Machine-learning estimates, not calculations

## lanthanum (0001) [P63/mmc] grown on Sr2ZnN2 (001) [I4/mmm]
ML-predicted r2SCAN+rVV10 results
remark: this method failed a lab check: work of separation
work of separation: 1.47 J/m²

## boron nitride (0001) (layered boron nitride structure) with a gold (001) overlayer
ML-predicted r2SCAN+rVV10 results
remark: this method failed its lab check
work of separation: 0.48 J/m²

## CuAu (001) [P4/mmm] grown on potassium tantalate (100) [Pm-3m]
ML-predicted r2SCAN+rVV10 results
remark: this method failed a lab check: work of separation
work of separation: 0.5 J/m²

## tantalum pentoxide (100) [C2/c] grown on chromium sulfide bromide (001) [Pmmn]
ML-predicted r2SCAN+rVV10 results
work of separation: 0.28 J/m²